Rough figures, taken from calculations and perturbed at random

With approximate HSE06, we obtain for diffusion of interstitial vanadium in Al2O3 (space group C2/m) (θ-phase, +3 charge state, unpaired electrons: 2) a migration energy barrier along the [0 1 0] direction of 1.35 eV. With approximate HSE06, we obtain for vacancy-assisted S on As sites (with V_As), q = -2 in AlAs (space group F-43m) (zinc-blende) a migration barrier (in all three dimensions) of 2.33 eV.